formula, space group, system, functional, remark, result
RbAgGa2Cl8, P-3, -, ML-r²SCAN+rVV10, -, effective mass of holes 7.4 m_0
SrZnMgSb2, Cmc21, -, ML-r²SCAN+rVV10, -, incompressibility 43.0 GPa
Ag2 S5 Ta1, #12, -, ML-r²SCAN+rVV10, -, estimated E_gap 0.00 eV
N2 S1 Ti2, #61, -, ML-r²SCAN, -, r2SCAN-calculated ε_inf 14.8
As2 Li1 Se2 Sr1 Te2, #148, -, ML-r²SCAN, -, direction-averaged coefficient of linear thermal expansion (CLTE) at room temperature 21.6 ppm/K
Ag3 Al9 Cs2 Fr1 Rb3 Te18, #59, temperature: 300, ML-r²SCAN, -, "isotopically pure average lattice thermal conductivity at room temperature (r2SCAN, BTE) 0.308 W m⁻¹ K⁻¹"
Ag3 Ga1 Sn3 Ti6 (010) surface, #53, -, ML-r²SCAN, -, work function φ 4.20 eV
O4 Sr1 Y2, #62, magnesium substitutional on yttrium (Mg_Y), ML-r²SCAN with HSE06 band edges, further charges may be stable, (0/-) defect level above the top of the valence band 1.12 eV
BaBiO2F, Cmcm, "(130) surface, from the bulk band edges", ML-r²SCAN, -, ionization potential (IP) 4.72 eV
Sc4NiAu3, P4/mmm, (111) surface, ML-r²SCAN, -, work function φ 3.41 eV
amorphous Al69Si16Ta15 oxide, -, -, ML-r²SCAN, a learned potential made the glass, formation energy -3.05 eV atom⁻¹
Al2 O7 Si2 (10-1) surface, #2, from the bulk band edges, ML-r²SCAN, -, ionization potential (IP) 7.96 eV